Estimates, from a fitted model

Columns: ML-estimated bandgap [eV]; ML-estimated enthalpy of formation from the elements [eV per atom]; ML-estimated hardness [GPa]
Ta$_{2}$FeNO$_{5}$: 1.6 -2.38 9.0
P$\bar{3}$ K$_{3}$TmP$_{2}$O$_{8}$: 7.3 -2.94 3.20
In$_{0.96}$Ga$_{0.04}$As$_{0.9}$P$_{0.1}$: 0.54 -0.30 3.88
Nb$_{0.02}$W$_{0.98}$Se$_{2}$: 1.5 -0.64 4.11
Pmn2$_{1}$ TiAg$_{3}$S$_{4}$: 1.7 -0.58 1.35
Hf$_{3}$Ni$_{3}$H$_{2}$O$_{10}$: 3.2 -2.45 9.3
Tm(CuSe)$_{3}$: 0.9 -0.87 2.11
Cs$_{3}$Bi$_{0.1}$Sb$_{1.9}$Br$_{9}$: 2.5 -1.31 0.55
R-3m Al4C2.55S0.45: 2.2 -0.42 9.4
Bi$_{3}$Sb$_{0.98}$Nb$_{0.02}$O$_{7}$: 2.9 -1.38 4.46
Al$_{0.18}$B$_{5.82}$P: 3.2 -0.37 29.3
Er$_{8}$TiCl$_{17}$: 1.2 -2.28 2.20
Mg$_{6}$Ga$_{2}$SnSe$_{11}$: 2.2 -1.11 2.52
TlBiTeS: 0.18 -0.32 0.61
Cs$_{2}$CuCl$_{2.8}$Br$_{1.2}$: 1.9 -1.63 0.94
P$\bar{3}$m1 Zr$_{0.95}$Ti$_{0.05}$Se$_{2}$: 0.9 -1.49 1.67
Pr$_{2}$Mo$_{3}$O$_{12}$: 3.6 -2.61 4.00
WCdCa$_2$O$_6$: 3.5 -2.63 6.4
Mg$_{5}$ZnSb$_{3}$P: 0.8 -0.50 1.47
Nd$_{0.01}$Sb$_{1.99}$Te$_{3}$: 0.25 -0.13 0.72
NaIn$_{2}$Se$_{3}$Br: 2.2 -0.93 1.14
LaAgCsTe$_{3}$: 1.4 -1.19 1.20
Cs$_{2}$SnI$_{5.52}$Cl$_{0.48}$: 1.3 -1.12 0.64
Si$_{3}$Os$_{1.98}$Fe$_{0.02}$: 0.9 -0.42 13.4
Zn$_{5}$P$_{11}$O$_{30}$: 7.1 -2.34 7.0
Fe$_{0.6}$Mn$_{0.4}$Pb$_{2}$C$_{6}$N$_{6}$: 3.4 0.26 1.91
Ca$_{6}$Co(CN$_{2}$)$_{2}$N$_{3}$: 2.1 -0.92 5.0
InScCuS$_{3.5}$: 1.6 -1.21 3.30
Sm$_{2}$Sc$_{2}$H$_{6}$O$_{9}$: 5.2 -2.58 4.82
Al$_{2}$Ge$_{2}$O$_{8}$Sr: 5.6 -2.81 6.4
KSb$_{0.5}$La$_{0.5}$S$_{2}$: 2.3 -1.46 1.35
YAgTeS: 1.7 -1.31 1.95